At the ML-r2SCAN+rVV10 level, Na3AlTe3(10-2) [P2_1/c, No. 14] shows an ionisation energy of 4.6 eV. According to ML-r²SCAN, LiCd4H5(BH4)4(001) [P4/nmm, No. 129] has an ionisation energy of 6.8 eV. According to ML-r²SCAN, Li2LaTcN4(010) [Pmn2_1, No. 31] has an ionisation energy of 4.8 eV. At the ML-r²SCAN level, La2LuGa4AlO12(111) [Ibca, No. 73] shows an ionisation energy of 6.0 eV. According to ML-r²SCAN, CuMnGaS4(100) [P4_122, No. 91] has an ionisation energy of 5.8 eV. At the ML-r²SCAN level, Be8Cd7NiO16(20-1) [C2/m, No. 12] shows an ionisation energy of 5.0 eV. According to ML-r²SCAN, the (11-20) surface of K4Zn7Sn6P10 [R3m] has an ionisation energy of 3.8 eV. According to ML-r2SCAN+rVV10, the (021) surface of ScIn2N3 [Cmc21] has an ionisation energy of 5.0 eV. At the ML-r²SCAN level, orthorhombic ZnTa2O6(100) shows an ionisation energy of 6.8 eV. According to ML-r²SCAN, CsLaSe2(10-11) [R-3m, No. 166] has an ionisation energy of 4.3 eV. According to ML-r2SCAN+rVV10, the (11-2) surface of NaBrF6 [C2/m] has an ionisation energy of 8.6 eV. According to ML-r²SCAN, Fr4TaBr3O8F8(001) [P2/c, No. 13] has an ionisation energy of 6.6 eV. At the ML-r2SCAN+rVV10 level, Rb4TeO5(110) [I4, No. 79] shows an ionisation energy of 2.9 eV. At the ML-r²SCAN level, BaInSi4N7(11-20) [P6_3mc, No. 186] shows an ionisation energy of 5.7 eV. According to ML-r²SCAN, Ba2NI(0001) [R-3m, No. 166] has an ionisation energy of 5.1 eV. At the ML-r2SCAN+rVV10 level, C7H14ClN10O6Sm(10-2) [P-1, No. 2] (remark: 4f levels left out) shows an ionisation energy of 6.8 eV.